Machine-learning estimates, not calculations

1. 4H-SiC, substitutional Bi on the Si site adjacent to B occupying one C site: estimated HSE06 binding energy (positive if they attract) (B_C(-1) + Bi_Si(-1) → B_C–Bi_Si(-2)) -0.18 eV
2. monoclinic Ga2O3, F_i defect adjacent to a vacancy left by a missing O atom: ML-HSE06 neutral binding energy 2.28 eV
3. wurtzite GaN (P63mc), Ca on Ga's site next to interstitial C: surrogate HSE06 binding energy at E_F = the conduction band's bottom 0.35 eV
4. polar orthorhombic HfO2 (Pca2_1), Sr substitutional on Hf paired with vanadium in an interstitial position: estimated DFT-HSE06 complex binding energy (> 0 is attractive) for Fermi level at the host's own trapped hole's level -0.21 eV
5. α-Ge, complex of substitutional Cr on the Ge sublattice and substitutional Ga on the Ge sublattice: ML-predicted HSE06 energy lowering upon pairing, Cr_Ge(0) + Ga_Ge(-1) + h⁺ → Cr_Ge–Ga_Ge(0) 0.1 eV
6. c-In2O3, one Ga atom in place of a host In atom directly beside the Fe interstitial: ML-estimated HSE06 binding energy (positive if they attract) (Ga_In(0) + Fe_i(+2) → Ga_In–Fe_i(+2)) 0.48 eV
7. monoclinic ZrO2, Ag substituting for Zr paired with a Mn_i interstitial: surrogate HSE06 binding energy of the complex formed via Ag_Zr(-3) + Mn_i(+1) → Ag_Zr–Mn_i(-2) 1.44 eV
8. wurtzite AlN, nearest-neighbour configuration of substitutional Y on the Al site and Sc occupying one Al site: estimated HSE06 binding energy of the +1 complex 0 eV
9. α-quartz SiO2, nearest-neighbour configuration of S occupying one O site and substitutional F on the O site: ML-estimated HSE06 binding energy with the Fermi level at mid-gap 0.59 eV
10. diamond, first-neighbour pair formed by an interstitial N atom and S at a site normally held by C: ML-predicted HSE06 binding energy (attraction positive) for S_C(0) + N_i(-1) → S_C–N_i(-1) 2.37 eV
11. alpha-Al2O3 (R-3c), nearest-neighbor pair of a beryllium interstitial and iron substituting for aluminum: surrogate HSE06 association energy for Fe_Al(-1) + Be_i(0) → Fe_Al–Be_i(-1) 1.03 eV
12. h-BN (P63/mmc), substitutional Ge on the B sublattice next to N replacing a B atom: surrogate HSE06 binding energy (positive if they attract) (Ge_B(-1) + N_B(0) → Ge_B–N_B(-1)) 1.02 eV
13. cubic GaAs, F at an As site paired with an extra, interstitial Ni atom: ML-predicted HSE06 binding energy, neutral complex from neutral partners 0.79 eV